Rough figures, taken from calculations and perturbed at random.

In approximate r2SCAN, the (1+/3+) thermodynamic transition level above the valence band edge associated with a Na–S defect pair (Na<sub>Zn</sub>–S<sub>O</sub>) in wurtzite ZnO (P6<sub>3</sub>mc) is about -0.15 eV.
If approximate HSE06 is used for a B–vacancy defect pair (B<sub>Ge</sub>–Vac<sub>Ge</sub>) in zinc-blende SiGe (compositionally ordered alloy) (remark: B_Ge–v_Ge(-2) can rearrange into a lower defect; B_Ge–v_Ge(-3) can rearrange into a lower defect; at or just beyond a band edge in HSE06), the resulting (3−/2−) thermodynamic transition level above the valence band edge is about 0.92 eV.
When Sn substituting for Si (Sn<sub>Si</sub>) in low quartz (SiO<sub>2</sub>) is treated with approximate r2SCAN, the (1−/0) thermodynamic transition level above the valence band edge is about 5.4 eV.
Result for a Hf–vacancy defect pair (Hf<sub>In</sub>–Vac<sub>In</sub>) in Ga1 In1 O4 Zn1 (P2/m, compositionally ordered alloy) (remark: Hf_In–v_In can rearrange into a lower defect), approximate r2SCAN level, (2−/1−) thermodynamic transition level above the valence band edge: 0.62 eV.
The (1−/0) thermodynamic transition level above the valence band edge for an Al–Al defect pair (Al<sub>Si</sub>–Al<sub>Si</sub>) in sinoite (Si<sub>2</sub>N<sub>2</sub>O), according to approximate PBE0, is 1.06 eV.
Within the approximate PBE0 approximation, the (4+/6+) thermodynamic transition level above the valence band edge for a N–Y defect pair (N<sub>O</sub>–Y<sub>Zr</sub>) in monoclinic ZrO<sub>2</sub> (remark: N_O–Y_Zr(+6) has rearranged away from the named sites; the host may rearrange around N_O–Y_Zr(+6); N_O–Y_Zr(+6) may not be converged) takes the value about 0.7 eV.
Evaluating the (1−/0) thermodynamic transition level above the valence band edge for a vacant N site (Vac<sub>N</sub>) in w-AlN with approximate HSE06 gives 4.88 eV.
Here the (6−/4−) thermodynamic transition level above the valence band edge for a N–N defect pair (N<sub>i</sub>–N<sub>i</sub>) in wurtzite AlN (P6<sub>3</sub>mc) (remark: the host may rearrange around N_i–N_i(-4); N_i–N_i(-4) may not be converged; N_i–N_i(-6) is lower with its parts further apart; the host may rearrange around N_i–N_i(-6); N_i–N_i(-6) may not be converged; at or just beyond a band edge in HSE06) is given by approximate HSE06 as about 6.70 eV.
In approximate r2SCAN, the (0/1+) thermodynamic transition level above the valence band edge associated with a C–Mg defect pair (C<sub>Ga</sub>–Mg<sub>Ga</sub>) in wurtzite GaN (P6<sub>3</sub>mc) is -0.02 eV.
Approximate PBE0 | a H–H defect pair (H<sub>i</sub>–H<sub>i</sub>) in α-quartz GeO<sub>2</sub> | (0/2+) thermodynamic transition level above the valence band edge | 4.0 eV
For a Ga–Nb defect pair (Ga<sub>Zr</sub>–Nb<sub>Zr</sub>) in baddeleyite (ZrO<sub>2</sub>) (remark: the host may rearrange around Ga_Zr–Nb_Zr(+2)), the (1+/2+) thermodynamic transition level above the valence band edge expected from approximate PBE0 is 0.7 eV.
The short answer is that the approximate r2SCAN (6−/4−) thermodynamic transition level above the valence band edge for a N–N defect pair (N<sub>i</sub>–N<sub>i</sub>) in wurtzite AlN (remark: the host may rearrange around N_i–N_i(-4); N_i–N_i(-4) may not be converged; N_i–N_i(-6) is lower with its parts further apart; the host may rearrange around N_i–N_i(-6); N_i–N_i(-6) may not be converged; at or just beyond a band edge in HSE06) is about 4.6 eV.
At the approximate PBE0 level, the (0/1+) thermodynamic transition level above the valence band edge for a Mg–H defect pair (Mg<sub>Al</sub>–H<sub>i</sub>) in θ-Al<sub>2</sub>O<sub>3</sub> (C2/m) is 0.86 eV.
Note that the approximate PBE0 (7−/5−) thermodynamic transition level above the valence band edge for a W–vacancy defect pair (W<sub>Hf</sub>–Vac<sub>Hf</sub>) in Hf1 O4 Zr1 (Pc, compositionally ordered alloy) (remark: W_Hf–v_Hf(-5) may not be converged; some electrons of W_Hf–v_Hf(-7) may be the host's own; W_Hf–v_Hf(-7) may not be converged; W_Hf–v_Hf can rearrange into a lower defect; a level of W_Hf–v_Hf may be missing) is 6.32 eV.
Question: For a N–Si defect pair (N<sub>B</sub>–Si<sub>B</sub>) in h-BN (P6<sub>3</sub>/mmc), what is the (1+/2+) thermodynamic transition level above the valence band edge in approximate r2SCAN? Answer: about 1.00 eV.
Result for a C–Zr defect pair (C<sub>Si</sub>–Zr<sub>Si</sub>) in low quartz (SiO<sub>2</sub>), approximate HSE06 level, (1−/0) thermodynamic transition level above the valence band edge: 6.5 eV.
